These calculated values have been blurred a little, so none is exact

- baddeleyite-type HfO2, F_O center: approximate HSE transition level ε(+1/0) measured down from the CBM 0.21 eV
- monoclinic Hf1 O4 Zr1 in Pc, Ti_Hf-Sc_Hf, atomically ordered alloy: approximate HSE pairing energy for Sc_Hf[0] + Ti_Hf[0] ⇌ (Sc_Hf-Ti_Hf)[0] (> 0 is attractive) 0.41 eV
- β-Ga2O3, F_O-Al_Ga: approximate HSE pairing energy for Al_Ga[0] + F_O[+1] ⇌ (Al_Ga-F_O)[+1] (> 0 is attractive) -0.25 eV
- α-Al2O3 in R-3c, V_O-V_Al: approximate HSE (remark: v_Al can rearrange into a lower defect) pairing energy for V_Al[-3] + V_O[+1] ⇌ (V_Al-V_O)[-2] (> 0 is attractive) 1.3 eV
- 4H-SiC in P6_3mc, V_Si-mediated S_Si diffusion, charge state +1, unpaired electrons: 1: approximate r²SCAN migration energy barrier Em parallel to the (0 0 1) plane 5.63 eV
- diamond cubic Si in Fd-3m, interstitial Fe: approximate HSE transition level ε(+1/0) measured from the VBM 0.48 eV
- monoclinic ZrO2 in P2_1/c, Si_Zr-Cl_O: approximate HSE transition level ε(+1/-1) measured from the VBM 4.7 eV
- Al1 N1, Si_Al-Be_Al: approximate HSE pairing energy for Fermi level in the middle of the gap (> 0 is attractive) 0.38 eV